{"formula": "C10H12Br2O4", "sg": "Pmc2_1, no. 26", "case": "(100) surface plane, from the bulk band edges", "xc": "ML-r2SCAN+rVV10", "VBM depth below vacuum [eV]": 5.96}
{"formula": "actinium fluoride AcF3", "sg": "P-3c1, no. 165", "case": "(01-11) surface plane, from the bulk band edges", "xc": "ML-DFT (r2SCAN)", "VBM depth below vacuum [eV]": 8.67}